Machine-learning estimates, not calculations

cadmium sulfide (100) (F-43m)/AgLaOS(001) (P4/nmm) stack by ML-predicted r2SCAN+rVV10 -> work of separation 1.37 J/m²